# Properties predicted by machine learning

## Ca5NiPb3 in No. 193
ML-DFT (r2SCAN) results
shear modulus G: 17.4 GPa

## Y2Pt5Bi3 in Ibam, (011) surface
ML-DFT (r2SCAN) results
surface energy per unit area: 0.69 J m⁻²

## Ag2Mn(CO3)2 in No. 148
ML-r²SCAN+U results
effective mass of holes: 4.7 m_e

## Sc2Si4Sn4Sb5 in No. 6
ML-DFT (r2SCAN) results
shear modulus G: 32.6 GPa

## Ga3BaIr8 in No. 160
ML-DFT (r2SCAN) results
predicted E_g: 0.00 eV

## CuBSeS in No. 216, neutral Cu vacancy defect, copper-rich environment
ML-DFT (r2SCAN) results
energy of formation: -0.07 eV

## PtSi on 4H-SiC(0001)
ML-r²SCAN with HSE06 band edges results
remark: this method failed a lab check
electron Schottky barrier: 1.83 eV

## ZrN in No. 194
ML-DFT (LDA) results
formation enthalpy: -2.07 eV/atom

## BeTe in No. 186, Cu interstitial defect, growth conditions giving the lowest defect formation energy
ML-r²SCAN with HSE06 band edges results
remark: further charges may be stable
energy of defect formation with the Fermi level at the gap centre: 2.26 eV

## La7MgZn12Cu3Ni5 in No. 166
ML-DFT (r2SCAN) results
ρ(300 K): 91 μΩ cm

## La5P4 in No. 87
ML-hybrid DFT (HSE06) results
predicted E_g: 0.00 eV

## crystalline HfSrN2–Al2O3 interface, interfacial oxygen 2 nm⁻²
ML-DFT (r2SCAN) results
remark: a learned potential made the glass; this method failed a lab check
effective work function: 3.82 eV

## NH4PbI3 in No. 160, Co-on-H substitution
ML-r²SCAN with HSE06 band edges results
remark: further charges may be stable
(-/0) CTL above the VBM: 1.51 eV

## Rb2KAu3As2 in R-3m
ML-hybrid DFT (HSE06) results
predicted E_g: 1.62 eV

## amorphous Ga40Te34S26 oxide
ML-r²SCAN+rVV10 results
remark: a learned potential made the glass
Young's modulus: 52.3 GPa

## GaSb–AlGaSb (Al content 37.5%) heterointerface on a (001) InAs0.625P0.375 substrate
ML-HSE06 + SOC results
remark: this method failed a lab check
VBO (GaSb relative to Al0.375Ga0.625Sb): 0.16 eV